Estimates, from a fitted model

# ML-estimated resistivity ρ [μΩ cm]; ML-estimated total thermal conductivity [W/(m K)]; ML-estimated fusion temperature [K]
Rh0.3Pb2.7 | 80, 10, 599
HoNi₂CO₂ | 56, 13, 1664
NdTiSi | 170, 4.9, 1919
CoBi₂ | 90, 1.8, 893
Ce0.95La0.05C0.82 | 200, 2.5, 1741
Zr₄Cu₇Ge₆ | 75, 13, 1601
TmCuAu₄ | 24, 32, 1400
Zr₄Zn₂Te | 130, 5.6, 1742